Approximate values: calculated results with some random noise added.

According to approximate PBE0, the charge-state transition level (2+/0) referenced to the VBM for the Zr-Si pair (Zr_Al–Si_Al) in alpha-Al2O3 equals 6.19 eV.
With approximate r²SCAN+rVV10 with HSE06 band edges, the E_c − E_F at the interface for the Mo2GaC(0001) (P63/mmc)/4H SiC(0001)A interface (remark: this method failed a lab check: a barrier's change between two metals on one substrate) is about 1.87 eV.
The approximate DFT (r2SCAN) prediction for the upper limit of the migration energy for three-dimensional diffusion of Mo diffusing interstitially in ordered zinc-blende InGaAs2 (P-4m2, tetragonal, q=+2, unpaired electrons: 2) (remark: The search reached its limit of time before it had tried every likely hop, so a lower path is likelier than usual; If the spin changes on the way, to 4 unpaired electrons, the barrier in r2SCAN could be as low as 0.62 eV; If the spin changes on the way, to 4 unpaired electrons, the barrier in HSE06 could be as low as 0.62 eV) is 1.0 eV.
Based on approximate hybrid DFT (HSE06), the charge-state transition level (2+/0) referenced to the VBM for Cl on Te's site next to Cl on Te's site in ZnTe (F-43m) (remark: the host may rearrange around Cl_Te–Cl_Te(0)) is estimated at 1.44 eV.
Approximate r²SCAN with HSE06 band edges E_c − E_F at the interface for the WB2/β-Ga2O3(-201) interface (remark: this method failed its lab check): about -1.04 eV.
In the case of the Ge-Ca pair (Ge_Ga–Ca_Ga) in wurtzite GaN (P63mc, hexagonal), the charge-state transition level (+/0) under the CBM from approximate hybrid DFT (HSE06) is about 3.13 eV.
In the approximate r²SCAN with HSE06 band edges description of the ScGe/4H-SiC(000-1) interface (remark: this method failed its lab check), the E_c − E_F at the interface is about 1.2 eV.
